1. SrMnSb2(102) slab [No. 129]: ML-r2SCAN surface energy 0.6 J/m2